1. junction between In$_{0.1875}$Ga$_{0.8125}$As$_{0.5625}$P$_{0.4375}$ and Al$_{0.3125}$In$_{0.6875}$P, (001) orientation, at the in-plane lattice constant of GaAs: ML-HSE06 + spin-orbit coupling (remark: this method failed a lab check) electron barrier from the first layer into the second 0.22 eV
2. junction between Ga$_{0.875}$Al$_{0.125}$Sb and Al$_{0.25}$In$_{0.75}$As, (001) orientation, at the in-plane lattice constant of GaSb: ML-HSE06 + spin-orbit coupling (remark: this method failed a lab check) electron barrier from the first layer into the second -0.67 eV
3. junction between Al$_{0.625}$Ga$_{0.375}$As$_{0.75}$Sb$_{0.25}$ and GaSb$_{0.6875}$As$_{0.3125}$, (110) orientation, at the in-plane lattice constant of InP: ML-HSE06 + spin-orbit coupling (remark: this method failed a lab check) electron barrier from the first layer into the second -0.18 eV
4. junction between Ga$_{0.5625}$In$_{0.4375}$P and Zn$_{0.875}$Mg$_{0.125}$Se$_{0.75}$Te$_{0.25}$, (001) orientation, at the in-plane lattice constant of GaAs: ML-HSE06 + spin-orbit coupling (remark: this method failed a lab check) electron barrier from the first layer into the second 0.03 eV
5. junction between In$_{0.6875}$Al$_{0.3125}$As$_{0.1875}$P$_{0.8125}$ and AlP$_{0.5}$As$_{0.5}$, (001) orientation, at the in-plane lattice constant of In$_{0.3125}$Al$_{0.6875}$As: ML-HSE06 + spin-orbit coupling (remark: this method failed a lab check) electron barrier from the first layer into the second -0.25 eV
6. junction between Ga$_{0.9375}$Al$_{0.0625}$As and AlP$_{0.6875}$As$_{0.3125}$, (110) orientation, at the in-plane lattice constant of InP: ML-HSE06 + spin-orbit coupling (remark: this method failed a lab check) electron barrier from the first layer into the second 0.30 eV
7. junction between Mg$_{0.8125}$Zn$_{0.1875}$Te and Mg$_{0.3125}$Cd$_{0.6875}$Te, (001) orientation, at the in-plane lattice constant of CdTe: ML-HSE06 + spin-orbit coupling (remark: this method failed a lab check) electron barrier from the first layer into the second -0.58 eV
8. junction between Ge and Al$_{0.1875}$Ga$_{0.8125}$P$_{0.5}$Sb$_{0.5}$, (110) orientation, at the in-plane lattice constant of GaAs: ML-HSE06 + spin-orbit coupling (remark: this method failed a lab check) electron barrier from the first layer into the second 0.09 eV
9. In0.4375Ga0.5625As/In0.0625Al0.9375As on ZnTe(001): ML-HSE06 + spin-orbit coupling (remark: this method failed a lab check) electron barrier from the first layer into the second 0.76 eV
10. junction between In$_{0.4375}$Al$_{0.25}$Ga$_{0.3125}$As$_{0.625}$P$_{0.375}$ and AlSb$_{0.4375}$As$_{0.5625}$, (001) orientation, at the in-plane lattice constant of InP: ML-HSE06 + spin-orbit coupling (remark: this method failed a lab check) electron barrier from the first layer into the second 0.42 eV
11. junction between Cd$_{0.4375}$Hg$_{0.5625}$Se and Cd$_{0.25}$Zn$_{0.75}$Te, (001) orientation, at the in-plane lattice constant of GaSb: ML-HSE06 + spin-orbit coupling (remark: this method failed a lab check) electron barrier from the first layer into the second 1.69 eV
12. Si0.15625Ge0.84375/Si0.9375Sn0.0625 on Si0.5Ge0.5(001): ML-HSE06 + spin-orbit coupling (remark: this method failed a lab check) electron barrier from the first layer into the second -0.50 eV